Learned estimates of DFT results for possibly hypothetical materials

Task: estimate the ML-DFT-r2SCAN result for Sr-Sn-O glass (cation ratio Sr:Sn = 56:44) (remark: a learned potential made the glass).
Answer: static dielectric constant 13

Q: What does ML-DFT-r2SCAN give for tetragonal Ta2W5 (I4/mmm, tetragonal)?
A: The shear modulus is 123 GPa.